The numbers that follow are not calculations or measurements: all are machine-learned estimates of what the specified method would give. Some random noise has been added.

Entry for the Pt_i–Pt_i complex in bromellite (BeO): ML-estimated HSE06 hybrid DFT binding energy (positive if they attract) (between neutral defects) = 3.5 eV.
Based on ML-estimated r2SCAN+rVV10, the relaxed separation work (lower of the values for leaving the impurity on the film or on the substrate) for the Pd(111)/MgAl2O4(001) stack with 5.4 atoms of F per square nanometre between the layers (remark: this method failed a lab check: a work of adhesion's change between two substrates) is estimated at 1.12 J/m2.
Entry for the F_As–Sc_i complex in cubic BAs (F-43m): ML-estimated HSE06 hybrid DFT E_bind (neutral pair from neutral constituents, energy released on pairing) = 3.1 eV.
Q: What is the ML-estimated r2SCAN meta-GGA dopant segregation energy (best interface site relative to the semiconductor interior, negative if the interface is preferred) for the Se_Si substitutional defect at the Ni5Ga3/Si(001) interface (remark: an idealized interface)? A: about -1.1 eV.
The ML-estimated r2SCAN+rVV10 functional places the relaxed work of separation for TiN(001) in contact with Ti-terminated Ti3SiC2(0001) across an interface containing 12.3 Mg atoms per square nanometre (remark: this method has passed no lab check, and failed one on pairs that react) at about 1.3 J/m2.
Entry for a vacancy of Si next to Bi on Si's site in Si2N2O (Cmc21): ML-estimated HSE06 hybrid DFT E_b (isolated defects minus complex) for neutral pair from neutral constituents = 6.85 eV.
For a system consisting of one P atom in place of a host Si atom at the interface of ZrSi (FeB type) on Si(110) (remark: an idealized interface), the ML-estimated r2SCAN meta-GGA bulk-to-interface transfer energy (dopant energy at the best interface site minus that in the semiconductor) is -0.7 eV.
